Surrogate-model predictions

| Formula | Method | Remark | Work of separation (WoS) [J m-2] |
|---|---|---|---|
| P6/mmm MgB2(0001) on Fm-3m LiCl(100) | ML-r²SCAN+rVV10 | this method failed a lab check: work of separation | 0.29 |
| VTc(110) on top of Sr3P4(100) | ML-r²SCAN+rVV10 | this method failed a lab check: work of separation | 2.82 |
| Au(110) on top of SrMg2Bi2(0001) | ML-r²SCAN+rVV10 | this method failed a lab check: work of separation | 1.87 |
| NbGa3(101) on top of hexagonal NbN(10-11) | ML-r²SCAN+rVV10 | - | 3.15 |